Estimated by a model fitted to DFT

ML-HSE06 predicts that potassium in place of one germanium atom next to a H_i interstitial in quartz-type GeO2 (remark: shallow levels aren't counted) has a thermodynamic charge transition level (-1/-2) from the valence band of 2.53 eV. ML-predicted HSE06 gives Ge occupying one Y site next to a single Ga atom replacing Y in cubic Y2O3 (space group Ia-3) an energy lowering upon pairing, Ga_Y(0) + Ge_Y(-1) → Ga_Y–Ge_Y(-1) of 0.41 eV. surrogate HSE06 gives the Mo_Hf-V_O complex in monoclinic HfO2 (remark: shallow levels aren't counted) a transition level above valence band (0/-1) of 4.45 eV. ML-predicted HSE06 gives a nearest-neighbor pair of a vacant Ga site and Ta at a Zn site in InGaZnO4 (space group P2/m) (an ordered alloy) (remark: shallow levels aren't counted) a +2/+1 level, VBM-referenced of 0.63 eV.